## Al0.6In0.4O1.29N0.14 gate dielectric on GaN
ML-r²SCAN with hybrid band edges results
remark: a learned potential made the glass; this method failed a lab check
electron barrier: -0.15 eV

## Si0.7P0.3O2.15 gate dielectric on InAlAs2
ML-r²SCAN with hybrid band edges results
remark: a learned potential made the glass; this method failed a lab check
electron barrier: 3.40 eV

## amorphous Sc0.7Ge0.3O1.65 on GaN
ML-r²SCAN with hybrid band edges results
remark: a learned potential made the glass; this method failed a lab check
electron barrier: 1.74 eV

## amorphous Nb0.9Ca0.1O2.35 on GaN
ML-r²SCAN with hybrid band edges results
remark: a learned potential made the glass; this method failed a lab check
electron barrier: 0.90 eV